Surrogate-model predictions

compound, space group, system, theory, remark, result
zinc-blende GaAs, F-43m, Te-on-As substitution in the first coordination shell of the Hf-on-Ga substitution, ML-predicted HSE06, -, fixed-charge binding energy for Hf_Ga(+1) + Te_As(+1) → Hf_Ga–Te_As(+2) -0.36 eV
wurtzite AlN, P63mc, iron substituting for aluminum next to a Cr_i interstitial, estimated HSE06, -, binding energy (positive if they attract) (Fermi level at mid-gap) 0.96 eV
quartz (SiO2), P3221, Mg_Si-N_i complex, estimated HSE06, shallow levels aren't counted, thermodynamic -2/-3 level above the valence band 5.88 eV
4H-CSi, P6_3mc, complex of a vanadium substitutional on Si and the Na interstitial, estimated HSE06, -, "complex binding energy (vanadium_Si^{0} + Na_i^{+} -> (vanadium_Si–Na_i)^{+}, positive = bound) 0.39 eV"
polar orthorhombic HfO2, -, Nb atom occupying a Hf site next to Ti substituting for Hf, surrogate HSE06, -, charge-conserving binding energy for Nb_Hf(0) + Ti_Hf(-1) → Nb_Hf–Ti_Hf(-1) 0.14 eV
rutile TiO2, -, complex of gallium at a titanium site and interstitial cobalt, ML-HSE06, shallow levels aren't counted, transition level above valence band (0/-1) 3.1 eV
wurtzite ZnO, P63mc, F on O's site next to interstitial Mn, ML-predicted HSE06, -, "complex binding energy, F_O(+1) + Mn_i(0) → F_O–Mn_i(+1) 0.11 eV"
cubic CeO2, -, Al on Ce's site next to Ti on Ce's site, ML-HSE06, shallow levels aren't counted, +2/+1 level relative to the VBM 0.71 eV
2H-MoS2, -, Al occupying one Mo site immediately neighbouring Ta substituting for Mo, surrogate HSE06, -, fixed-charge binding energy for Al_Mo(-1) + Ta_Mo(-1) → Al_Mo–Ta_Mo(-2) -0.46 eV
"crystalline InGaZnO4, with Ga and Zn ordered in rows", -, diffusing Si interstitials in the 0 charge state, surrogate r2SCAN, -, migration barrier 0.84 eV
bixbyite Y2O3, -, sulfur at an oxygen site beside aluminum at an yttrium site, ML-predicted HSE06, shallow levels aren't counted, ε(0/-1) above the valence band maximum 5.47 eV
silicon, -, Au occupying one Si site and Ti at a site normally held by Si side by side, estimated HSE06, -, binding energy (positive if they attract) (Au_Si(-1) + Ti_Si(0) → Au_Si–Ti_Si(-1)) 0.71 eV
wurtzite GaN, P63mc, substitutional Ti on the Ga sublattice beside Ca in place of one Ga atom, estimated HSE06, -, "binding energy, neutral complex from neutral partners 3.1 eV"
alpha-Al2O3, R-3c, Li on Al's site next to Mo on Al's site, surrogate HSE06, shallow levels aren't counted, ε(-1/-2) referenced to the valence band edge 5.35 eV
β-Ga2O3, -, single Ag atom replacing Ga paired with Ag substituting for Ga at nearest-neighbour distance, estimated HSE06, shallow levels aren't counted, (-1/-2) level measured from the valence band maximum 1.95 eV
A-type La2O3, -, nearest-neighbour configuration of one C atom in place of a host La atom and a single Nb atom replacing La, surrogate HSE06, shallow levels aren't counted, ε(+6/+5) above the valence band maximum 0.02 eV